Machine-learning estimates.

intermetallic GdRhLa(100) slab [Pnma] | ML-r2SCAN+rVV10 | surface energy 1.09 J/m²
intermetallic Mn13V2Cr10Au(110) slab [Pnnm] | ML-r²SCAN | surface energy 1.89 J/m²